Task: estimate the ML model of a dielectric-dependent hybrid + spin-orbit coupling result for a β-Al₀.₇₅In₀.₂₅GaO₃/β-Al₁.₂₅In₀.₂₅Ga₀.₅O₃ heterostructure grown on β-Al₀.₇₅Ga₁.₂₅O₃(010) (remark: this method failed a lab check).
Answer: VBM of β-Al₀.₇₅In₀.₂₅GaO₃ relative to β-Al₁.₂₅In₀.₂₅Ga₀.₅O₃ 0.18 eV

Q: What does an ML model of a dielectric-dependent hybrid + spin-orbit coupling give for a β-(Al₀.₃₇₅Ga₀.₆₂₅)₂O₃/β-(In₀.₁₂₅Ga₀.₈₇₅)₂O₃ heterostructure grown on β-Ga₂O₃(001) (remark: this method failed a lab check)?
A: The VBM of β-Al₀.₇₅Ga₁.₂₅O₃ relative to β-In₀.₂₅Ga₁.₇₅O₃ is -0.05 eV.

Q: What does an ML model of a dielectric-dependent hybrid + spin-orbit coupling give for a NaSbO₃/PbSnO₃ heterostructure grown on Ba₀.₅Sr₀.₅TiO₃(001) (remark: this method failed a lab check)?
A: The VBM of NaSbO₃ relative to PbSnO₃ is -1.19 eV.

Q: What does an ML model of a dielectric-dependent hybrid + spin-orbit coupling give for β-Al0.25In0.25Ga1.5O3/β-Al0.75Ga1.25O3 on β-Fe1.25In0.25Ga0.5O3(001) (remark: this method failed a lab check)?
A: The VBM of β-Al₀.₂₅In₀.₂₅Ga₁.₅O₃ relative to β-Al₀.₇₅Ga₁.₂₅O₃ is 0.03 eV.

Task: estimate the ML model of a dielectric-dependent hybrid + spin-orbit coupling result for a Ba₀.₅Pb₀.₅TiO₃/Sr₀.₅Pb₀.₅Zr₀.₂₅Sn₀.₇₅O₃ heterostructure grown on KTaO₃(001) (remark: this method failed a lab check).
Answer: VBM of Ba₀.₅Pb₀.₅TiO₃ relative to Sr₀.₅Pb₀.₅Zr₀.₂₅Sn₀.₇₅O₃ 0.25 eV

Q: What does an ML model of a dielectric-dependent hybrid + spin-orbit coupling give for β-Al0.25In0.25Ga1.5O3/β-Al1.25In0.5Ga0.25O3 on β-In0.25Ga1.75O3(010) (remark: this method failed a lab check)?
A: The VBM of β-Al₀.₂₅In₀.₂₅Ga₁.₅O₃ relative to β-Al₁.₂₅In₀.₅Ga₀.₂₅O₃ is 0.17 eV.

Task: estimate the ML model of a dielectric-dependent hybrid + spin-orbit coupling result for LaAlO3/AgTaO3 on BaSn0.5Ge0.5O3(001) (remark: this method failed a lab check).
Answer: VBM of LaAlO₃ relative to AgTaO₃ -0.41 eV

Task: estimate the ML model of a dielectric-dependent hybrid + spin-orbit coupling result for BaHf0.25Sn0.75O3/KTaO3 on SrHfO3(001) (remark: this method failed a lab check).
Answer: VBM of BaHf₀.₂₅Sn₀.₇₅O₃ relative to KTaO₃ -0.45 eV

Q: What does an ML model of a dielectric-dependent hybrid + spin-orbit coupling give for a PbTi₀.₂₅Ge₀.₇₅O₃/LaScO₃ heterostructure grown on PbSn₀.₅Ti₀.₅O₃(001) (remark: this method failed a lab check)?
A: The VBM of PbTi₀.₂₅Ge₀.₇₅O₃ relative to LaScO₃ is 0.80 eV.

Q: What does an ML model of a dielectric-dependent hybrid + spin-orbit coupling give for a β-Al₀.₅In₀.₅GaO₃/β-Al₀.₅In₀.₂₅Ga₁.₂₅O₃ heterostructure grown on β-Al₀.₅In₀.₅GaO₃(2̄01) (remark: this method failed a lab check)?
A: The VBM of β-Al₀.₅In₀.₅GaO₃ relative to β-Al₀.₅In₀.₂₅Ga₁.₂₅O₃ is 0.18 eV.

Q: What does an ML model of a dielectric-dependent hybrid + spin-orbit coupling give for a KNbO₃/Sr₀.₅Pb₀.₅Zr₀.₇₅Ti₀.₂₅O₃ heterostructure grown on LaGa₀.₅Sc₀.₅O₃(001) (remark: this method failed a lab check)?
A: The VBM of KNbO₃ relative to Sr₀.₅Pb₀.₅Zr₀.₇₅Ti₀.₂₅O₃ is -0.94 eV.

Q: What does an ML model of a dielectric-dependent hybrid + spin-orbit coupling give for Na0.5Ag0.5NbO3/BaTiO3 on K0.5Ag0.5TaO3(001) (remark: this method failed a lab check)?
A: The VBM of Na₀.₅Ag₀.₅NbO₃ relative to BaTiO₃ is 0.30 eV.

Task: estimate the ML model of a dielectric-dependent hybrid + spin-orbit coupling result for a BaHf₀.₇₅Ge₀.₂₅O₃/KTa₀.₅Nb₀.₅O₃ heterostructure grown on PrScO₃(001) (remark: this method failed a lab check).
Answer: VBM of BaHf₀.₇₅Ge₀.₂₅O₃ relative to KTa₀.₅Nb₀.₅O₃ -0.31 eV

Q: What does an ML model of a dielectric-dependent hybrid + spin-orbit coupling give for an YSc₀.₂₅In₀.₇₅O₃/CaHf₀.₅Sn₀.₅O₃ heterostructure grown on Sr₀.₅Pb₀.₅ZrO₃(001) (remark: this method failed a lab check)?
A: The VBM of YSc₀.₂₅In₀.₇₅O₃ relative to CaHf₀.₅Sn₀.₅O₃ is 0.70 eV.

Task: estimate the ML model of a dielectric-dependent hybrid + spin-orbit coupling result for CaZr0.5Sn0.5O3/PbTiO3 on SrTiO3(001) (remark: this method failed a lab check).
Answer: VBM of CaZr₀.₅Sn₀.₅O₃ relative to PbTiO₃ -1.82 eV

Task: estimate the ML model of a dielectric-dependent hybrid + spin-orbit coupling result for a LaAl₀.₅Lu₀.₅O₃/BiIn₀.₂₅Lu₀.₇₅O₃ heterostructure grown on YLuO₃(001) (remark: this method failed a lab check).
Answer: VBM of LaAl₀.₅Lu₀.₅O₃ relative to BiIn₀.₂₅Lu₀.₇₅O₃ -0.76 eV

Q: What does an ML model of a dielectric-dependent hybrid + spin-orbit coupling give for a β-Al₀.₇₅In₀.₅Ga₀.₇₅O₃/β-Al₀.₂₅In₀.₅Ga₁.₂₅O₃ heterostructure grown on β-In₀.₂₅Ga₁.₇₅O₃(2̄01) (remark: this method failed a lab check)?
A: The VBM of β-Al₀.₇₅In₀.₅Ga₀.₇₅O₃ relative to β-Al₀.₂₅In₀.₅Ga₁.₂₅O₃ is -0.09 eV.

Task: estimate the ML model of a dielectric-dependent hybrid + spin-orbit coupling result for β-AlIn0.5Ga0.5O3/β-Al1.25In0.5Ga0.25O3 on β-Al0.25Ga1.75O3(001) (remark: this method failed a lab check).
Answer: VBM of β-AlIn₀.₅Ga₀.₅O₃ relative to β-Al₁.₂₅In₀.₅Ga₀.₂₅O₃ 0.13 eV

Task: estimate the ML model of a dielectric-dependent hybrid + spin-orbit coupling result for a SrHfO₃/Ba₀.₅Pb₀.₅Zr₀.₅Ge₀.₅O₃ heterostructure grown on PbZr₀.₅Ti₀.₅O₃(001) (remark: this method failed a lab check).
Answer: VBM of SrHfO₃ relative to Ba₀.₅Pb₀.₅Zr₀.₅Ge₀.₅O₃ -0.85 eV

Task: estimate the ML model of a dielectric-dependent hybrid + spin-orbit coupling result for a La₀.₅Bi₀.₅ScO₃/KNb₀.₅Sb₀.₅O₃ heterostructure grown on KTaO₃(001) (remark: this method failed a lab check).
Answer: VBM of La₀.₅Bi₀.₅ScO₃ relative to KNb₀.₅Sb₀.₅O₃ 1.19 eV

Task: estimate the ML model of a dielectric-dependent hybrid + spin-orbit coupling result for β-In0.25Ga1.75O3/β-Al0.25In0.5Ga1.25O3 on β-Al0.25In0.25Ga1.5O3(001) (remark: this method failed a lab check).
Answer: VBM of β-In₀.₂₅Ga₁.₇₅O₃ relative to β-Al₀.₂₅In₀.₅Ga₁.₂₅O₃ -0.15 eV

Q: What does an ML model of a dielectric-dependent hybrid + spin-orbit coupling give for a β-Al₀.₇₅In₀.₂₅GaO₃/β-Al₁.₅In₀.₂₅Ga₀.₂₅O₃ heterostructure grown on β-Al₀.₇₅Ga₁.₂₅O₃(010) (remark: this method failed a lab check)?
A: The VBM of β-Al₀.₇₅In₀.₂₅GaO₃ relative to β-Al₁.₅In₀.₂₅Ga₀.₂₅O₃ is 0.24 eV.

Task: estimate the ML model of a dielectric-dependent hybrid + spin-orbit coupling result for NaNbO3/KTa0.5Nb0.5O3 on Sr0.5Pb0.5Hf0.5Ti0.5O3(001) (remark: this method failed a lab check).
Answer: VBM of NaNbO₃ relative to KTa₀.₅Nb₀.₅O₃ 0.10 eV

Task: estimate the ML model of a dielectric-dependent hybrid + spin-orbit coupling result for a BiSc₀.₅In₀.₅O₃/KTaO₃ heterostructure grown on LaAlO₃(001) (remark: this method failed a lab check).
Answer: VBM of BiSc₀.₅In₀.₅O₃ relative to KTaO₃ 1.30 eV